Estimated by a model fitted to DFT

Crystal & Space group & System & Theory & Neutral complex dissociation energy [eV] \\
\hline
monoclinic HfO2 & P21/c & nearest-neighbor pair of a K interstitial and a missing O atom & estimated HSE06 & 1.4 \\